Estimates from a network trained on simulations for materials that may not exist:

With ML-r2SCAN on a learned potential's paths, we obtain for Vac_{Si} migration in AlB2-type Si₂Y (path: the easiest) a migration barrier of 0.25 eV.
Calculations on Vac_{Tb} migration in O₃Tb₂ (#206) (ion charge: 3, path: the easiest) with ML-HSE06 on a learned potential's paths yield a migration barrier of 2.51 eV.
Calculations on Vac_{Se} migration in BSc₃Se₆ (#7) (path: the easiest) with ML-HSE06 on a learned potential's paths yield a migration barrier of 1.42 eV.
Calculations on Vac_{Ni} migration in Li₂Ni₅O₆ (#164) (ion charge: 2, path: the easiest) with ML-HSE06 on a learned potential's paths yield a migration barrier of 1.45 eV.